Q: What does ML-DFT-r2SCAN give for Ag3Tl3Y2Cl8O2 [I-4m2]?
A: The high-frequency dielectric constant is 4.15.

Task: estimate the ML-DFT-r2SCAN result for Ga2Sr6As2O5 [P63/mmc].
Answer: r2SCAN-calculated ε_inf 5.87

Q: What does ML-DFT-HSE06 give for Ba6ScCrB6O18 [R-3]?
A: The high-frequency dielectric constant is 3.21.

Q: What does ML-r2SCAN and r2SCAN+rVV10 give for BaCaFeSe3 [Cmcm]?
A: The high-frequency dielectric constant is 6.18.

Q: What does ML-DFT-r2SCAN give for In12Ga11Te2P23 [Pmm2]?
A: The r2SCAN-calculated ε_inf is 10.2.

Task: estimate the ML-DFT-r2SCAN result for KTi12Ag3O26 [P21/c].
Answer: high-frequency dielectric constant 5.14

Q: What does ML-DFT-r2SCAN give for MgSiP2 [I-42d]?
A: The high-frequency dielectric constant is 7.73.

Q: What does ML-DFT-r2SCAN give for TiTlLiF6 [P-31c]?
A: The r2SCAN-calculated ε_inf is 2.51.

Q: What does ML-DFT-r2SCAN give for Cd4SeS3 [R3m]?
A: The high-frequency dielectric constant is 5.74.

Task: estimate the ML-r2SCAN and r2SCAN+rVV10 result for Al8Li8Se7SO8 [I212121].
Answer: high-frequency dielectric constant 3.71

Task: estimate the ML-r2SCAN and r2SCAN+rVV10 result for HgRb2Se2 [Pbam].
Answer: high-frequency dielectric constant 3.89

Task: estimate the ML-DFT-r2SCAN result for Cs2GeSn [C2/c].
Answer: r2SCAN-calculated ε_inf 6.61

Q: What does ML-r2SCANh give for GaMn6Ca3Ba3As9 [I-42d]?
A: The high-frequency dielectric constant is 9.3.

Task: estimate the ML-HSEsol result for GaSrAgSe3 [Cm].
Answer: high-frequency dielectric constant 6.17

Q: What does ML-DFT-r2SCAN give for Ga2SrBaHSI7 [P-1]?
A: The r2SCAN-calculated ε_inf is 3.98.

Task: estimate the ML-DFT-r2SCAN result for CN3SO2F3 [P21/c].
Answer: r2SCAN-calculated ε_inf 2.22

Task: estimate the ML-DFT-r2SCAN result for ScSrLiS3 [Cmcm].
Answer: r2SCAN-calculated ε_inf 5.50

Q: What does ML-r2SCAN and r2SCAN+rVV10 give for Li8Ba4Sb4TeSe [P-1]?
A: The high-frequency dielectric constant is 7.45.

Q: What does ML-HSEsol give for Mg3Si2Ag6GeS12 [Amm2]?
A: The high-frequency dielectric constant is 5.15.

Q: What does ML-DFT-HSE06 give for Bi2MgS4 [Cmc21]?
A: The high-frequency dielectric constant is 9.0.

Task: estimate the ML-DFT-r2SCAN result for BSe [R3m].
Answer: high-frequency dielectric constant 6.67

Task: estimate the ML-HSE06, on the structure from r2SCAN+U result for K4MnFe3P4O16 [Pm].
Answer: high-frequency dielectric constant 2.74

Q: What does ML-r2SCAN and HSE06 give for UInSrO6 [Im-3]?
A: The high-frequency dielectric constant is 4.12.

Q: What does ML-DFT-HSE06 give for Li2Mn3TiO8 [C2/m]?
A: The high-frequency dielectric constant is 4.66.